Estimates from a network trained on simulations for known or invented materials (not first-principles results):

Formula & Space group & System & Functional & Result \\
\hline
Mg4Ga6Co5GeAu5 & P4mm & - & ML-r²SCAN & longitudinal sound speed 4.22 km/s \\
SnAgInSeS$_2$ & No. 63 & - & ML-r²SCAN+rVV10 & estimated least direct gap with spin-orbit coupling 1.17 eV \\
ordered AgBTe$_{0.5}$S$_{1.5}$ & No. 5 & - & ML-r²SCAN & distance to the next conduction band 0.69 eV \\
AlCdNaP$_2$ & No. 10 & at 300 kelvin & ML-r²SCAN+rVV10 & heat capacity weighted anharmonic linewidth percent of frequency 3.49 \\
HgPtNiLa & No. 160 & - & ML-r²SCAN & interband ε2 (1.25 eV) 26.9 \\
Na$_2$O$_2$ (sodium peroxide) & No. 71 & - & ML-r²SCAN & elastic constant (C44) 21.7 GPa \\
CsRu2O6 & P63/mcm & - & ML-r²SCAN & magnetisation 0.001 T \\
Ir$_3$PdLa$_2$Sb$_4$ & No. 115 & - & ML-r²SCAN & formation energy with spin-orbit coupling -0.79 eV/atom \\